Estimates only: a machine-learned model predicted what each named method would give, and no value below is a calculation or measurement. Some random noise has been added.

The ML-r2SCAN work of separation (relaxed, with the impurity staying on whichever surface gives the lower energy) for Cu(111) in contact with rutile-type MgF2(110) across an interface containing 6.7 atoms of Al per square nanometre (remark: not checked against measurements) is 0.5 J/m2.
The relaxed interfacial work of separation that ML-r2SCAN assigns to ζ-Fe2N-type V2C(111) coated with Cu(001), with 10.1 atoms of B per square nanometre at the boundary (remark: not checked against measurements) is 2.75 J/m2.
The ML-r2SCAN result for the segregation energy (energy change on moving the dopant from inside the semiconductor to its most stable interface site) of substitutional Zn on the Ge site at the Ge(001) face beneath a layer of amorphous Ti0.8Zr0.2O2 (remark: an idealized interface; a learned potential made the glass) is 0.3 eV.
With exchange and correlation described by ML-r2SCAN, the segregation energy (negative when the best interface site is more stable than a site inside the semiconductor) for Zn substituting for Si at the interface of Si(001) with an overlayer of BaSi6 (relaxed from COD 8103027) (remark: an idealized interface) is -1.43 eV.
The value we adopt for the ML-HSE06 neutral-pair binding energy of the nearest-neighbour pair of one Br atom in place of a host Si atom and one F atom in an interstitial position in SiGe, ordered as zinc blende (the real alloy is random) is 2.2 eV.
This section concerns IrGa (relaxed from COD 1523837) on Si(110) with interstitial Cl at the interface (remark: an idealized interface), whose interface segregation energy (lowest-energy interface site minus semiconductor bulk site) in ML-r2SCAN is about -3.9 eV.
For reference, the ML-HSE06 interstitial trapping energy (energy before capture minus energy after, neutral charge states throughout) for an extra Sc atom between lattice sites held at the dopant-decorated vacancy SV in Si (Fd-3m) is about 3.19 eV.
Note on the O interstitial at the Si(001) face beneath a layer of PtIn2 (remark: an idealized interface): segregation energy (dopant energy at the best interface site minus that inside the semiconductor) with ML-r2SCAN is -0.6 eV.
The ML-HSE06 value of the pair binding energy (energy of the isolated neutral defects minus that of the neutral pair) for C substituting for O adjacent to Te at a site normally held by O in In2O3 (Ia-3) is 1.0 eV.
The ML-HSE06 result for the association energy (energy released on pairing, with all species neutral) of a single Re atom replacing Be directly beside vanadium at an interstitial site in BeO is 1.6 eV.
Note that the ML-HSE06 binding energy (drop in energy from two distant neutral defects to one neutral pair) for a complex of a single B atom replacing Si and the Sc_Si substitutional defect at nearest-neighbour separation in silicon is about 1.0 eV.
Turning to the interface between Mo(110) and SiO2(100) (rutile structure) containing 1.5 atoms of H per square nanometre (remark: this method failed a lab check: a work of adhesion's change between two substrates), the ML-r2SCAN+rVV10 relaxed work of separation (cost per unit area of detaching the film, with the impurity on the more favourable face) amounts to 0.85 J/m2.
Within ML-r2SCAN+rVV10, the work of separation after relaxation for HfN(110) (rock salt structure) covered first with a sheet density of 4.6e14 H atoms per cm² and then with W(110) (remark: this method has passed no lab check, and failed one on pairs that react) comes to 3.2 J/m².
Using ML-r2SCAN, we find that the interface segregation energy (lowest-energy interface site minus semiconductor bulk site) for the Bi_Si substitutional defect at the junction of V and SiGe(001) (remark: an idealized interface) is about -1.1 eV.
For the interstitial binding energy (relative to the existing neutral cluster and a distant neutral interstitial, positive if bound) of the H_i defect added to the vacancy-dopant cluster B2V in germanium, ML-HSE06 yields about 3.1 eV.
